These calculated values have been blurred a little, so none is exact

At the approximate HSE06 level, a pair made of silicon at the zinc position and a hydrogen interstitial in wurtzite ZnO shows a pairing energy (Si(Zn)^2+ + H(i)^1+ + 2 e⁻ -> (Si(Zn)-H(i))^1+, positive = bound) of -0.3 eV.

According to approximate r2SCAN, S(i) migration in zircon-type HfSiO4 [I4_1/amd, #141] (q=-2) (remark: In r2SCAN a form with the displaced host atom further from the guest, or the host further rearranged, lies up to 0.7 eV below the lowest compact form) has an energy barrier for migration along [0 0 1] of 0.51 eV.

At the approximate HSE06 level, a pair made of carbon on the silicon site and an oxygen interstitial in 4H-SiC (remark: C_Si–O_i can rearrange into a lower defect; at or just beyond a band edge in HSE06) shows a (0/2-) charge transition level above the VBM of 3.5 eV.

At the approximate HSE06 level, interstitial N next to interstitial N in monoclinic HfO2 [P21/c] (remark: N_i can rearrange into a lower defect) shows a pairing energy (N(i)^1- + N(i)^1- -> (N(i)-N(i))^2-, positive = bound) of 1.36 eV.

At the approximate r2SCAN level, Hf migration by the interstitial mechanism in GaAs [F-43m] (zinc-blende, charge +1, unpaired electrons: 3) (remark: The search reached its limit of time before it had tried every likely hop, so a lower path is likelier than usual; If the spin changes on the way, to 1 unpaired electrons, the barrier in r2SCAN could be as low as 0.88 eV) shows a migration barrier in all three dimensions of 1.6 eV.

According to approximate HSE06, a pair made of sulfur at the oxygen position and a hydrogen interstitial in β-Ga2O3 [C2/m, #12] (remark: at or just beyond a band edge in HSE06) has a (1+/1-) charge transition level above the VBM of 4.94 eV.

At the approximate HSE06 level, a pair made of aluminum at the hafnium position and yttrium at the hafnium position in ordered Hf0.5Zr0.5O2 [Pc, #7] (chemically ordered alloy) (remark: the host may rearrange around Al_Hf–Y_Hf(0)) shows a (0/2-) charge transition level below the CBM of 4.11 eV.

According to approximate r2SCAN, H migration by the interstitial mechanism in CdTe [F-43m] (zinc-blende, charge -1) has a migration barrier in all three dimensions of 0.48 eV.

According to approximate r2SCAN, Ru migration by the vacancy mechanism in Au [Fm-3m] (fcc, on Au's site, paired with a vacancy of Au) has a migration barrier in all three dimensions of 1.17 eV.

According to approximate r2SCAN, Al(i) migration in diamond-cubic C [Fd-3m, #227] (q=+1) has a migration barrier in all three dimensions of 0.48 eV.

According to approximate HSE06, N on S's site next to Ti on Mo's site in 2H-MoS2 [P63/mmc] has a pairing energy (N(S)^1- + Ti(Mo)^1- -> (N(S)-Ti(Mo))^2-, positive = bound) of -0.12 eV.

At the approximate HSE06 level, a vacancy of Ge next to interstitial H in α-quartz GeO2 [P3121] (remark: v_Ge–H_i(-3) may not be converged; v_Ge–H_i can rearrange into a lower defect; v_Ge(-4) may not be converged; v_Ge can rearrange into a lower defect) shows a pairing energy (V(Ge)^4- + H(i)^1+ -> (V(Ge)-H(i))^3-, positive = bound) of 4.02 eV.

According to approximate HSE06, a pair made of aluminum at the zinc position and chlorine at the sulfur position in zinc-blende ZnS (remark: the host may rearrange around Al_Zn–Cl_S(0)) has a pairing energy (neutral pair from neutral constituents, positive = bound) of 0.73 eV.

According to approximate HSE06, Ni(i) migration in tetragonal TiSrO3 [I4/mcm, #140] (q=+2) (remark: At the highest saddle the closed shell isn't the lowest electronic state; If the spin changes on the way, to 2 unpaired electrons, the barrier in r2SCAN could be as low as 1.77 eV; If the spin changes on the way, to 2 unpaired electrons, the barrier in HSE06 could be as low as 1.78 eV) has a migration barrier in all three dimensions of 2.83 eV.

According to approximate HSE06, Y on Al's site next to Zr on Al's site in wurtzite AlN [P63mc] has a pairing energy (Y(Al)^0 + Zr(Al)^0 -> (Y(Al)-Zr(Al))^0, positive = bound) of 0.45 eV.

At the approximate HSE06 level, a pair made of nitrogen on the oxygen site and an oxygen-site vacancy in sinoite (Si2N2O) shows a (0/1-) charge transition level above the VBM of 2.11 eV.

According to approximate r2SCAN, La migration by the vacancy mechanism in In2O3 [Ia-3] (bixbyite, on In's site, paired with a vacancy of In, charge -3) has a migration barrier in all three dimensions of 2.71 eV.

According to approximate HSE06, a pair made of fluorine at the nitrogen position and a hydrogen interstitial in wurtzite GaN has a pairing energy (F(N)^0 + H(i)^1+ -> (F(N)-H(i))^1+, positive = bound) of 2.5 eV.

According to approximate HSE06, N(i) migration in zinc-blende ZnSe [F-43m, #216] (q=0, unpaired electrons: 1) has a migration barrier in all three dimensions of 1.26 eV.

According to approximate HSE06, a pair made of boron at the beryllium position and a hydrogen interstitial in wurtzite BeO [P6_3mc, #186] has a pairing energy (neutral pair from neutral constituents, positive = bound) of 4.36 eV.

According to approximate HSE06, a pair made of nitrogen at the oxygen position and nitrogen at the oxygen position in rock-salt MgO has a (3+/2+) charge transition level above the VBM of 1.29 eV.

At the approximate HSE06 level, O on N's site next to O on N's site in h-BN [P63/mmc] (remark: the host may rearrange around O_N–O_N(-2)) shows a pairing energy (O(N)^1- + O(N)^1- -> (O(N)-O(N))^2-, positive = bound) of 2.97 eV.

According to approximate HSE06, Fe(i) migration in bixbyite Sc2O3 [Ia-3, #206] (q=+1, unpaired electrons: 3) has a migration barrier in all three dimensions of 1.25 eV.

At the approximate HSE06 level, a pair made of silicon at the zirconium position and a native oxygen interstitial in monoclinic ZrO2 shows a (1+/0) charge transition level above the VBM of 1.42 eV.